Machine-learning estimates for possibly hypothetical materials (not first-principles results)

[ML-r²SCAN, without spin-orbit coupling, averaged at 300 K, over all directions] KNbO2 [R3m, No. 160]: avg. m_h* = 0.5 m_e